Machine-learning estimates, not calculations

We ran ML-estimated HSE06 on Cd on Ge's site next to a vacancy of Ge in Ge-I and found that its energy released by the reaction Cd_Ge(-2) + v_Ge(-1) → Cd_Ge–v_Ge(-3) is 1.06 eV.
When Sr occupying one Ga site paired with N at a site normally held by O at nearest-neighbour distance in beta-Ga2O3 (C2/m) is calculated with ML-estimated HSE06, the energy gain upon N_O(-1) + Sr_Ga(-1) → N_O–Sr_Ga(-2) is -0.98 eV.
We ran ML-HSE06 on the nearest-neighbour pair of Re substituting for Si and B at a site normally held by Si in zinc-blende SiGe (an ordered alloy) and found that its energy gain upon B_Si(-1) + Re_Si(+1) → B_Si–Re_Si(0) is 0.33 eV.
We ran surrogate HSE06 on a nearest-neighbor pair of Y substituting for Ge and Ti replacing a Ge atom in rutile GeO2 and found that its binding energy in the neutral charge state is 0.22 eV.
We ran ML-HSE06 on Cu on Hf's site next to interstitial K in polar orthorhombic HfO2 and found that its binding energy with the Fermi level at mid-gap is 1.61 eV.
We ran ML-predicted HSE06 on a nearest-neighbor pair of a F_O substitution and Ca on the Si site in low quartz (SiO2) and found that its neutral complex dissociation energy is 6.41 eV.
We ran estimated HSE06 on interstitial Be directly beside one Mo atom in place of a host Si atom in sinoite (Si2N2O) and found that its binding energy (positive if they attract) (Fermi level at the valence band's top) is -2.06 eV.
We ran estimated HSE06 on Na substituting for Zr immediately neighbouring a single Ge atom replacing Zr in HfZrO4 (Pc) (an ordered alloy) and found that its binding energy (positive if they attract) (Ge_Zr(0) + Na_Zr(-1) → Ge_Zr–Na_Zr(-1)) is 0.87 eV.
We ran surrogate HSE06 hybrid DFT on a complex of a vanadium interstitial defect and interstitial Zn in B4 ZnO and found that its pair binding energy (E$_{F}$ at midgap, > 0 is attractive) is -1.26 eV.
When substitutional Si on the N site with Be on the Ga sublattice as its nearest neighbour in wurtzite GaN is calculated with estimated HSE06, the complex binding energy with E_F at the valence band's top is 4.28 eV.
When F on the O site beside Ca at an Al site in α-Al2O3 is calculated with ML-HSE06, the binding energy of the 0 complex is 0.96 eV.
When the Sb_In-Si_In pair in bixbyite In2O3 (Ia-3) is calculated with estimated HSE06, the binding energy for E_F pinned at the host's own trapped hole's level is -0.23 eV.
When As on the N site next to Cl on the N site in bulk hexagonal BN is calculated with ML-estimated HSE06, the pair binding energy for a Fermi level at the valence band's top is -1.04 eV.
When H at an interstitial site directly beside Fe substituting for Ga in zinc-blende GaSb is calculated with surrogate HSE06, the energy gain upon Fe_Ga(-1) + H_i(+1) → Fe_Ga–H_i(0) is 0.64 eV.
We ran ML-HSE06 on the nearest-neighbour configuration of Sn occupying one Si site and the Ni-on-Si substitution in silicon and found that its energy lowering upon pairing, Ni_Si(+1) + Sn_Si(0) → Ni_Si–Sn_Si(+1) is 0.3 eV.
We ran ML-HSE06 on a complex of K substituting for Sn and Cd substituting for Sn at nearest-neighbour separation in α-SnO (P4/nmm) and found that its neutral complex dissociation energy is 0.32 eV.
We ran estimated HSE06 on S on As's site next to interstitial Li in zinc-blende GaAs and found that its complex binding energy for total charge 0 is -0.03 eV.
When a single Fe interstitial next to the Al-on-Si substitution in 4H-SiC is calculated with ML-HSE06, the neutral-state association energy is 2.74 eV.
We ran ML-predicted HSE06 on K on In's site next to Si on Ga's site in crystalline InGaZnO4, with Ga and Zn ordered in rows and found that its binding energy (positive if they attract) (K_In(-1) + Si_Ga(+1) → K_In–Si_Ga(0)) is 0.69 eV.
We ran ML-predicted HSE06 on the nearest-neighbour pair of the O-on-N substitution and interstitial C in β-Si3N4 and found that its binding energy (positive if they attract) (O_N(+1) + C_i(-2) → O_N–C_i(-1)) is 3.63 eV.
We ran ML-predicted HSE06 on the Cl_i defect and Y at a site normally held by Al on neighbouring sites in wurtzite AlN and found that its defect-pair binding energy for Y_Al(0) + Cl_i(-1) → Y_Al–Cl_i(-1) is 0.65 eV.
We ran surrogate HSE06 on Ge on the La site paired with Mg in place of one Al atom in rhombohedral LaAlO3 (R-3c) and found that its energy released by the reaction Ge_La(-3) + Mg_Al(-1) → Ge_La–Mg_Al(-4) is -0.22 eV.
When Al on Zr's site next to Ta on Zr's site in m-ZrO2 is calculated with ML-predicted HSE06, the binding energy (positive if they attract) (between neutral defects) is 4 eV.
We ran ML-predicted HSE06 on the first-neighbour pair formed by interstitial Co and the Sn-on-La substitution in A-La2O3 and found that its charge-neutral pair binding energy is 1.84 eV.